Learned estimates of DFT results for known or invented materials:

At the ML-r2SCAN level, Ru<sub>3</sub>SeV [Pm-3m, #221] shows a ΔE<sub>f</sub> of 0.00 eV/atom.
According to ML-r2SCAN+rVV10, Cs<sub>2</sub>Nb<sub>2</sub>O<sub>7</sub> [C2/m, #12] has a ΔE<sub>f</sub> of -2.48 eV/atom.
At the ML-PBEsol level, HfNbZn<sub>8</sub>Zr<sub>2</sub> [R3m, #160] shows a ΔE<sub>f</sub> of -0.27 eV/atom.
At the ML-PBEsol level, C<sub>7</sub>Ta<sub>3</sub>Y<sub>4</sub> [R-3m, #166] shows a ΔE<sub>f</sub> of -0.46 eV/atom.
According to ML-r2SCAN, Pt<sub>2</sub>Sn<sub>3</sub>Y<sub>3</sub> [Cmcm, #63] has a ΔE<sub>f</sub> of -1.06 eV/atom.
According to ML-r2SCAN+rVV10, As<sub>5</sub>CdCuSi<sub>3</sub> [C222<sub>1</sub>, #20] has a ΔE<sub>f</sub> of -0.09 eV/atom.
At the ML-r2SCAN+rVV10 level, Cu8Cd3Sn4WSe12S4 [Cm] shows a ΔE<sub>f</sub> of -0.38 eV/atom.
At the ML-r2SCAN level, ZrNbSiN [P4mm] shows a ΔE<sub>f</sub> of -1.05 eV/atom.
According to ML-r2SCAN+rVV10, AsBMgSe<sub>7</sub>Zr [P2, #3] has a ΔE<sub>f</sub> of -0.75 eV/atom.
At the ML-HSE06 level, Ba3Lu2MoO9 [P-31c] shows a ΔE<sub>f</sub> of -3.00 eV/atom.
According to ML-r2SCAN+U, Cu<sub>10</sub>O<sub>6</sub>Sr [C222, #21] has a ΔE<sub>f</sub> of -0.82 eV/atom.
At the ML-r2SCAN+U level, Fe<sub>23</sub>O<sub>25</sub> [P-1, #2] shows a ΔE<sub>f</sub> of -1.48 eV/atom.